These calculated values have been blurred a little, so none is exact.

Here the upper-bound migration energy Em parallel to the (1 0 0) plane for vacancy-mediated S diffusion on the O sublattice in θ-Al2O3 (C2/m, q=0) (remark: At the highest saddle the closed shell isn't the lowest electronic state) is given by approximate r2SCAN as 5.96 eV.
Approximate r2SCAN predicts the upper-bound migration barrier for 3D percolation for interstitial K (K_{i}) diffusion in ZnO (q=+1) to be about 1.19 eV.
The approximate r2SCAN upper-bound migration barrier for 3D percolation for interstitial Mg (Mg_{i}) diffusion in α-quartz SiO2 (P3221, q=+2) is about 1.72 eV.
The value we adopt for the approximate r2SCAN upper-bound migration barrier for 3D percolation of interstitial F (F_{i}) diffusion in bulk 2H-MoS2 (P63/mmc, q=-1) (remark: r2SCAN's barrier changed by -0.11 eV from the smaller supercell to the larger, so it may not be converged in the cell's size) is 3.11 eV.
Our approximate r2SCAN estimate of the upper-bound migration energy Em parallel to the (1 0 0) plane for vacancy-mediated F diffusion on the O sublattice in β-Ga2O3 (C2/m, q=+3) (remark: The guest and the vacancy have formal charges of one sign, so they may repel, and be kept together only by the definition) is 1.82 eV.
Using approximate r2SCAN, we find that the upper-bound migration barrier for 3D percolation for interstitial Sn (Sn_{i}) diffusion in ZnO (q=+2) is 1.1 eV.
In the approximate r2SCAN description of vacancy-mediated C diffusion on the O sublattice in θ-Al2O3 (C2/m, q=-2) (remark: At the highest saddle the closed shell isn't the lowest electronic state), the upper-bound migration barrier for 3D percolation is about 4.62 eV.
For the upper-bound migration barrier for 3D percolation for Be migration by the interstitial mechanism in ZrO2 (P21/c, monoclinic, charge +2), the approximate r2SCAN value is 2.8 eV.
Result for interstitial Si (Si_{i}) diffusion in bulk 2H-WS2 (P63/mmc, q=0), approximate r2SCAN level, upper-bound migration barrier for 3D percolation: about 2.33 eV.
